crystal; method; remark; electron barrier [eV]
NbCr2/CdZnTe2(110) stack; ML-r2SCAN with HSE06 band edges; this method failed a lab check; 0.4
Y2Au/AlGaAs2(110) stack; ML-r2SCAN with HSE06 band edges; this method failed a lab check; 0.7
BeCu/β-Ga2O3(001) stack; ML-r2SCAN with HSE06 band edges; this method failed a lab check; 0.0
V2B3/InAlAs2(001) stack; ML-r2SCAN with HSE06 band edges; this method failed a lab check; 0.6
AuSn/Ge(110) stack; ML-r2SCAN with HSE06 band edges; this method failed a lab check; 0.7
Ta2B on AlN(10-10); ML-r2SCAN with HSE06 band edges; this method failed a lab check; 2.5
GdSi2/H-terminated diamond(110) stack; ML-r2SCAN with HSE06 band edges; "this method failed a lab check; 4f levels left out"; 4.3
Cd on SiGe(001); ML-r2SCAN with HSE06 band edges; this method failed a lab check; 0.9
Hf2Au/4H-SiC(000-1) stack; ML-r2SCAN with HSE06 band edges; this method failed a lab check; 1.1
Sc3RuC4/AlN(10-10) stack; ML-r2SCAN with HSE06 band edges; this method failed a lab check; 2.6
Pt3Pb/H-terminated diamond(111) stack; ML-r2SCAN with HSE06 band edges; this method failed a lab check; 4.6
ScSb/Si(001) stack; ML-r2SCAN with HSE06 band edges; this method failed a lab check; 0.2
PdSb2/Si(001) stack; ML-r2SCAN with HSE06 band edges; this method failed a lab check; 0.7
Zr2Pd/6H-SiC(000-1) stack; ML-r2SCAN with HSE06 band edges; this method failed a lab check; 1.0
Pd5B2/AlN(0001) stack; ML-r2SCAN with HSE06 band edges; this method failed a lab check; 2.9
Ru2Si/ZnSe(001) stack; ML-r2SCAN with HSE06 band edges; this method failed a lab check; 1.3
TiIr/3C-SiC(110) stack; ML-r2SCAN with HSE06 band edges; this method failed a lab check; 0.5
CaPb3/ZnSe(110) stack; ML-r2SCAN with HSE06 band edges; this method failed a lab check; 0.6
BaGe/GaAs(001) stack; ML-r2SCAN with HSE06 band edges; this method failed a lab check; 0.5
NbAu2/AlN(0001) stack; ML-r2SCAN with HSE06 band edges; this method failed a lab check; 2.5
Sc3CoC4/6H-SiC(000-1) stack; ML-r2SCAN with HSE06 band edges; this method failed a lab check; 0.8
Pd2B/Ge(111) stack; ML-r2SCAN with HSE06 band edges; this method failed a lab check; 0.6
VNi3/ZnO(10-10) stack; ML-r2SCAN with HSE06 band edges; this method failed a lab check; -0.2
VPd2/6H-SiC(000-1) stack; ML-r2SCAN with HSE06 band edges; this method failed a lab check; 1.0